Within ML-RPBE, the CoGaB(20-1) surface [C2/m, #12] is found to have a surface energy γ of 1.1 J m⁻².